{"compound": "CaY₂Al₆", "space_group": "I4₁/amd", "method": "ML-r²SCAN, quasi-harmonic to first order", "r²SCAN orientation-averaged coefficient of linear thermal expansion at 300 K [×10⁻⁶ K⁻¹]": 12.5}
{"compound": "Ti₄NbAl", "space_group": "P2₁/m", "method": "ML-r²SCAN, quasi-harmonic to first order", "r²SCAN orientation-averaged coefficient of linear thermal expansion at 300 K [×10⁻⁶ K⁻¹]": 8.0}
{"compound": "Li₃SbSe₄", "space_group": "I4̄2m", "method": "ML-DFT-r2SCAN", "mean linear CTE at 300 K [×10⁻⁶ K⁻¹]": 16.2}
{"compound": "Mo2Al3Zn", "space_group": "P4mm", "method": "ML-r²SCAN, quasi-harmonic to first order", "r²SCAN orientation-averaged coefficient of linear thermal expansion at 300 K [×10⁻⁶ K⁻¹]": 9.0}
{"compound": "Hf₂(CN₂)N₂", "space_group": "P3̄m1", "method": "ML-DFT-r2SCAN", "mean linear CTE at 300 K [×10⁻⁶ K⁻¹]": 7.1}
{"compound": "Ba2Sr3O9", "space_group": "Fmm2", "method": "ML-r²SCAN, quasi-harmonic to first order", "r²SCAN orientation-averaged coefficient of linear thermal expansion at 300 K [×10⁻⁶ K⁻¹]": 18.1}
{"compound": "Cs3RbPo2", "space_group": "P-4m2", "method": "ML-r²SCAN, quasi-harmonic to first order", "r²SCAN orientation-averaged coefficient of linear thermal expansion at 300 K [×10⁻⁶ K⁻¹]": 27.8}
{"compound": "CuU₃O₁₀", "space_group": "P1̄", "method": "ML-DFT-r2SCAN", "mean linear CTE at 300 K [×10⁻⁶ K⁻¹]": 5.6}
{"compound": "LaIr₆Ge₆", "space_group": "P6/mmm", "method": "ML-r²SCAN, quasi-harmonic to first order", "r²SCAN orientation-averaged coefficient of linear thermal expansion at 300 K [×10⁻⁶ K⁻¹]": 8.9}
{"compound": "C21H14BrNO", "space_group": "P-1", "method": "ML-DFT-r2SCAN", "mean linear CTE at 300 K [×10⁻⁶ K⁻¹]": 21.4}
{"compound": "VZn15Si7C", "space_group": "P-4m2", "method": "ML-DFT-r2SCAN", "mean linear CTE at 300 K [×10⁻⁶ K⁻¹]": 14.6}
{"compound": "CrAl₂Pt₃O₁₂", "space_group": "C2", "method": "ML-r²SCAN, quasi-harmonic to first order", "r²SCAN orientation-averaged coefficient of linear thermal expansion at 300 K [×10⁻⁶ K⁻¹]": 5.3}